{"formula": "CsNaCl2", "sg": "Cmcm", "xc": "ML-r2SCAN and r2SCAN+rVV10", "electronic dielectric constant": 2.43}
{"formula": "SZrFeO6", "sg": "P42nm", "xc": "ML-HSE", "electronic dielectric constant": 3.84}